Ti-terminated Ti3SiC2(0001) covered by Bi(0001) was studied in ML-r²SCAN+rVV10 (remark: this method failed a lab check), where its reversible work per unit area to separate the interface into two free surfaces equals 1.9 J/m². Within ML-r²SCAN+rVV10, ZrSiO4(100) covered by Cu3Au(111) (remark: this method failed a lab check) is found to have a reversible work per unit area to separate the interface into two free surfaces of 0.8 J/m². Al(111) on Li2O(110) (antifluorite structure) was studied in ML-r²SCAN+rVV10 (remark: this method failed a lab check), where its reversible work per unit area to separate the interface into two free surfaces equals 1.1 J/m². Ti-terminated Ti5Si3(0001) covered by Sb(0001) was studied in ML-r²SCAN+rVV10 (remark: this method failed a lab check), where its reversible work per unit area to separate the interface into two free surfaces equals 1.9 J/m². Within ML-r²SCAN+rVV10, corundum-type Ga2O3(01−12) covered by Ir(111) (remark: this method failed a lab check) is found to have a reversible work per unit area to separate the interface into two free surfaces of 1.8 J/m². Within ML-r²SCAN+rVV10, VC(001) covered by Fe(110) (remark: this method failed a lab check) is found to have a reversible work per unit area to separate the interface into two free surfaces of 3.6 J/m². HfSi(210) covered by Ru(0001) was studied in ML-r²SCAN+rVV10 (remark: this method failed a lab check), where its reversible work per unit area to separate the interface into two free surfaces equals 4.4 J/m². Zr-terminated Zr2SnC(0001) covered by Pb(001) was studied in ML-r²SCAN+rVV10 (remark: this method failed a lab check), where its reversible work per unit area to separate the interface into two free surfaces equals 2.6 J/m². Within ML-r²SCAN+rVV10, NbSi2(11−21) covered by Mg(0001) (remark: this method failed a lab check) is found to have a reversible work per unit area to separate the interface into two free surfaces of 1.9 J/m². Within ML-r²SCAN+rVV10, NaTaO3(010) covered by Ga(010) (remark: this method failed a lab check) is found to have a reversible work per unit area to separate the interface into two free surfaces of 0.6 J/m². LiYF4(112) covered by Cu3Au(111) was studied in ML-r²SCAN+rVV10 (remark: this method failed a lab check), where its reversible work per unit area to separate the interface into two free surfaces equals 0.4 J/m². YVO4(110) covered by Ca(001) was studied in ML-r²SCAN+rVV10 (remark: this method failed a lab check), where its reversible work per unit area to separate the interface into two free surfaces equals 1.5 J/m².